Machine-learning estimates, not calculations

ML-predicted r²SCAN+rVV10 run on CsCl-type NdHg(110) deposited on cubic BeS(110) (remark: this method failed a lab check: work of separation) finished: work of separation = 1 J/m²
ML-predicted r²SCAN+rVV10 run on I41/amd YSi2(001) on P4/nmm LaOCl(001) (remark: this method failed a lab check: work of separation) finished: work of separation = 0.7 J/m²
ML-predicted r²SCAN+rVV10 run on tetragonal RbAgO(110) deposited on rhombohedral ZnSnF6(01-12) finished: work of separation = 0.6 J/m²
ML-predicted r²SCAN+rVV10 run on rutile IrO2(110) deposited on cubic GaN(100) (remark: this method failed a lab check: work of separation) finished: work of separation = 4.5 J/m²